Surrogate-model predictions

## film of fcc Al(100) on C15 NdMg2(100)
ML-r2SCAN+rVV10 results
work of separation: 2.1 J/m²

## film of trigonal Ti2O(10-10) on trigonal BaMg2Bi2(0001)
ML-r2SCAN+rVV10 results
remark: this method failed a lab check: work of separation
work of separation: 2.2 J/m²

## film of fcc Pd(100) on monoclinic Ir4Si5(001)
ML-r2SCAN+rVV10 results
work of separation: 4.4 J/m²

## film of cubic Cu3Au(100) on orthorhombic TiGe2(010)
ML-r2SCAN+rVV10 results
work of separation: 2.9 J/m²

## film of tetragonal AgYTe2(001) on tetragonal Cu2ZnGeS4(001)
ML-r2SCAN+rVV10 results
work of separation: 0.6 J/m²

## film of cubic LaS(100) on tetragonal Hf3Te2(001)
ML-r2SCAN+rVV10 results
work of separation: 0.8 J/m²

## film of cubic CsF(100) on stannite Cu2CdGeTe4(001)
ML-r2SCAN+rVV10 results
work of separation: 0.4 J/m²

## film of L12 HfIr3(111) on Cu3Au-type PaIr3(100)
ML-r2SCAN+rVV10 results
work of separation: 5.1 J/m²

## Fm-3m Rb2PbCl6(110) on Fm-3m HfO2(110)
ML-r2SCAN+rVV10 results
work of separation: 0.4 J/m²

## film of fcc Ni(110) on tetragonal TaTe4(100)
ML-r2SCAN+rVV10 results
work of separation: 2.1 J/m²

## film of wolframite InNbO4(110) on orthorhombic YAlO3(100)
ML-r2SCAN+rVV10 results
work of separation: 2.2 J/m²

## film of spinel MgSc2S4(100) on CdSb-type ZnAs(100)
ML-r2SCAN+rVV10 results
work of separation: 1.1 J/m²

## film of fcc Pt(111) on tetragonal Hf3Te2(001)
ML-r2SCAN+rVV10 results
work of separation: 1.4 J/m²

## film of hexagonal SrPd5(0001) on tetragonal ThOS(001)
ML-r2SCAN+rVV10 results
remark: this method failed a lab check: work of separation
work of separation: 1.8 J/m²

## Ce(001) on BeO(10−10) (wurtzite structure)
ML-r2SCAN+rVV10 results
remark: this method failed a lab check: a work of adhesion's change between two substrates
work of separation: 0.9 J/m²

## film of tetragonal Mo3B2(100) on bcc W(110)
ML-r2SCAN+rVV10 results
work of separation: 5.5 J/m²

## film of trigonal NiTe2(0001) on tetragonal ZrH2(101)
ML-r2SCAN+rVV10 results
work of separation: 1.2 J/m²

## film of monoclinic Ta2O5(110) on tetragonal SrTiN2(001)
ML-r2SCAN+rVV10 results
work of separation: 1.6 J/m²

## film of cubic BaMoO3(111) on cubic Ta3Al2C(100)
ML-r2SCAN+rVV10 results
work of separation: 3.2 J/m²

## film of orthorhombic PtSi(101) on rhombohedral RbTmS2(10-14)
ML-r2SCAN+rVV10 results
remark: this method failed a lab check: work of separation
work of separation: 1.1 J/m²

## film of CrB-type TaB(010) on cubic SrHg(110)
ML-r2SCAN+rVV10 results
work of separation: 2.4 J/m²

## La(111) bonded to VC(001)
ML-r2SCAN+rVV10 results
remark: this method has passed no lab check, and failed one on pairs that react
work of separation: 2.5 J/m²

## film of cubic V3Si(100) on orthorhombic CrSBr(001)
ML-r2SCAN+rVV10 results
remark: this method failed a lab check: work of separation
work of separation: 0.7 J/m²

## film of L12 VIr3(111) on monoclinic SrAl4O7(100)
ML-r2SCAN+rVV10 results
remark: this method failed a lab check: work of separation
work of separation: 1.3 J/m²